Within an ML model of the study of adsorption in HSE06 (starting from r2SCAN's structures), the (201) face of RhInSi [P4/mbm, No. 127] is found to have a ΔE_O* (HSE06) of -0.37 eV. Within an ML model of the study of adsorption in HSE06 (starting from r2SCAN's structures), the (110) face of W₂ReOs [Fm-3m, No. 225] is found to have a ΔE_H* (HSE06) of -0.91 eV. The (111) face of GeSi₃S₈ [P-4, No. 81] was studied in an ML model of the study of adsorption in HSE06 (starting from r2SCAN+rVV10's structures), where its energy of adsorption of CO from the Heyd–Scuseria–Ernzerhof (HSE06) functional equals -0.42 eV. The (010) face of Y₅GaSbS₃ [Cm, No. 8] was studied in ML-BEEF-vdW, on RPBE's structures, where its BEEF-vdW-computed energy of adsorption for CH₃ equals 0.36 eV. Within ML-RPBE, the (001) surface of RbNb3O8 [Pmmn] is found to have an E_ads of CO (RPBE) of -0.08 eV. Within ML-RPBE, the (0001) surface of Sc2RhZn [R3m] is found to have an E_ads of OH (RPBE) of -1.88 eV. The (100) face of Er₃SnPd [Pm-3m, No. 221] was studied in an ML model of the study of adsorption in HSE06 (starting from r2SCAN's structures), where its energy of adsorption of OH from the Heyd–Scuseria–Ernzerhof (HSE06) functional equals -2.70 eV. The (10-10) face of Ho₂Nb₃Cu₄ [P-6m2, No. 187] was studied in ML-RPBE, where its E_ads of NH (RPBE) equals -1.50 eV.